Surrogate-model predictions for real and hypothetical materials (not first-principles results)

compound  space group  system  method  remark  result
Cu2Sb in contact with AlGaN2 (000-1)  -  -  ML-r2SCAN with HSE06 band edges  this method failed a lab check  electron barrier 2.52 eV
V3Zn2C  P4132  -  ML-DFT-PBEsol  -  predicted band gap 0.00 eV
PdCu3 in contact with Ge (110)  -  -  ML-DFT-r2SCAN  -  interface energy 0.48 J/m²
Cu3Au (111)/Ga2O3 (010) (β-gallia type) stack  -  -  ML-r2SCAN+rVV10  this method failed a lab check  work of separation 1.58 J/m²
PdSrF6  R-3, No. 148  -  ML-DFT-r2SCAN  -  bulk modulus 21.8 GPa
GaSb (110) (F-43m)/RbTmS2 (10-14) (R-3m) heterojunction  -  -  ML-r2SCAN+rVV10 with HSE06 band edges  4f levels left out  valence offset (film less substrate) 1.75 eV
non-crystalline TiO2-HfO2-SiO2-Ta2O5 (molar ratio 49:36.7:12.2:2)  -  -  ML-DFT-r2SCAN  a learned potential made the glass  static dielectric constant 19.6
CuI (10-10) (P63mc)/YbIn (111) (Pm-3m) interface  -  -  ML-r2SCAN+rVV10  this method failed a lab check  work of separation 1.24 J/m²
WSi2 (001) (I4/mmm)/BaWO4 (101) (I41/a) interface  -  -  ML-r2SCAN+rVV10  this method failed a lab check  work of separation 0.61 J/m²
Ag2BaSnS4 (001) (I222)/Ta3N5 (001) (Cmcm) heterojunction  -  -  ML-r2SCAN+rVV10 with HSE06 band edges  -  valence offset (film less substrate) 0.83 eV
interface of In0.3125Al0.6875As0.5625P0.4375 with AlxGa1−xAs (x = 0.0625) (substrate: InAs(001))  -  -  ML-HSE06 with spin–orbit coupling  this method failed a lab check  electron barrier from the first layer into the second -0.50 eV
RaZnBO3F  P-6, No. 174  K_Ra center, at the defect's most favorable μ limit  ML-r2SCAN with HSE06 band edges  further charges may be stable  formation energy with Fermi level in mid gap 0.13 eV
Cu14Tl2AlTi8Sc(10-11)  R-3m, No. 166  -  ML-DFT-r2SCAN  -  work function 3.97 eV
YPb3 on GaN(10-10)  -  -  ML-DFT-r2SCAN  -  interface energy 0.30 J/m²
AlGaAs2 (001) (P-4m2) [zincblende (100)] covered by Pd5B2 (201) (C2/c)  -  -  ML-r2SCAN+rVV10 with HSE06 band edges  this method failed a lab check  electron barrier 1.13 eV
non-crystalline Zn42Te26Al17Se15  -  -  ML-r2SCAN+rVV10  a learned potential made the glass  density 4.88 g/cm³
Al4Ca3O9  P-1, No. 2  -  ML-DFT-r2SCAN  -  static dielectric constant 8.2
BaSrZr2S4  P-1  -  ML-DFT-r2SCAN  -  bulk modulus 74 GPa
Mn4HfRh5  P4/mmm  -  ML-DFT-r2SCAN  -  plasma frequency 3.66 eV
amorphous As54Ga8Se33Te5  -  -  ML-r2SCAN+D3  a learned potential made the glass  predicted gap without tail states 1.41 eV
BiRh2Y6  Immm, No. 71  -  ML-DFT-r2SCAN  -  plasma frequency 1.54 eV
interface of AlAs with ZnSe1−xTex (x = 0.5625) (substrate: GaP0.25Sb0.75(110))  -  -  ML-HSE06 with spin–orbit coupling  this method failed a lab check  electron barrier from the first layer into the second 0.10 eV
AlN  P63mc, No. 186  V_N center, at the defect's most favorable μ limit  ML-r2SCAN with HSE06 band edges  further charges may be stable  formation energy with Fermi level in mid gap 1.70 eV
Au2Bi on InP(001)  -  -  ML-DFT-r2SCAN  -  interface energy 0.39 J/m²